Estimated by a model fitted to DFT

Calculations on Pmc21 AlGaN2(100) [wurtzite (11-20)] on F-43m ScPdSb(110) with surrogate r2SCAN+rVV10 yield an ideal work of separation of 1.78 J/m².

With surrogate r2SCAN+rVV10, we obtain for the bcc vanadium(110)/orthorhombic Nb2B3(010) interface an ideal work of separation of 4.52 J/m².

Calculations on the hexagonal Ti2InN(0001)/cubic calcium(111) interface with surrogate r2SCAN+rVV10 yield an ideal work of separation of 2.37 J/m².

With surrogate r2SCAN+rVV10, we obtain for the trigonal gallium phosphate (0001)/rhombohedral indium fluoride (0001) interface an ideal work of separation of 2.15 J/m².

Calculations on the orthorhombic Fe3Al2Si4(010)/1:2 ordered perovskite barium magnesium niobate (11-20) interface with surrogate r2SCAN+rVV10 (remark: this method failed a lab check: work of separation) yield an ideal work of separation of 1.87 J/m².

With surrogate r2SCAN+rVV10, we obtain for the C15 ZrW2(110)/cubic TiW(100) [bcc (100)] interface an ideal work of separation of 5.04 J/m².

Calculations on the monoclinic niobium pentoxide (100)/tin selenide (111) [Cmcm] interface with surrogate r2SCAN+rVV10 yield an ideal work of separation of 0.57 J/m².

Calculations on Al(111) on MoB(112) (α-MoB structure) with surrogate r2SCAN+rVV10 (remark: this method has passed no lab check, and failed one on pairs that react) yield an ideal work of separation of 3.07 J/m².

With surrogate r2SCAN+rVV10, we obtain for the cubic YbHg(110)/cubic ScNiSb(110) interface (remark: this method failed a lab check: work of separation) an ideal work of separation of 1.96 J/m².

With surrogate r2SCAN+rVV10, we obtain for Fm-3m RbH(110) on I4mm Pb2ZrTiO6(100) [perovskite (110)] an ideal work of separation of 1.03 J/m².

With surrogate r2SCAN+rVV10, we obtain for P63/mmc Co(0001) on Pnnm Bi2O2S(110) (remark: this method failed a lab check: work of separation) an ideal work of separation of 1.32 J/m².

Calculations on Fm-3m GdSb(100) on P-31c Ti6O(10-10) with surrogate r2SCAN+rVV10 yield an ideal work of separation of 2.8 J/m².